The numbers that follow are not calculations or measurements: all are machine-learned estimates of what the specified method would give. Some random noise has been added.

For a single Ag interstitial where Zr meets Ge(001) (remark: an idealized interface), the segregation energy per dopant atom at the ML-estimated r2SCAN level of theory is -2.89 eV.
The value we adopt for the ML-estimated r2SCAN segregation energy (final minus initial energy as the dopant leaves the semiconductor interior for the best interface site) of a single H interstitial at the Ge(111) face beneath a layer of Hf5Ge3 (Mn5Si3 type) (remark: an idealized interface) is -1.5 eV.
ML-estimated r2SCAN | the Mg-on-Si substitution located at the Si(001)/Ti5Sn3 boundary (remark: an idealized interface) | segregation energy (final minus initial energy as the dopant leaves the semiconductor interior for the best interface site) | about -3.27 eV
The table lists the ML-estimated r2SCAN segregation energy (minimum dopant energy over interface sites minus its energy within the semiconductor) for a single Bi atom replacing Si in the interfacial region of Hf2Cu/Si(110) (remark: an idealized interface) as -1.2 eV.
ML-estimated r2SCAN best-site segregation energy for a single C interstitial sitting between the Ti2AlN (MAX phase) film and the Si(001) surface (remark: an idealized interface): -3.2 eV.
Checked the ML-estimated r2SCAN segregation energy (minimum dopant energy over interface sites minus its energy within the semiconductor) for interstitial Au sitting between the Pd film and the Si(111) surface (remark: an idealized interface) and got -2.12 eV.
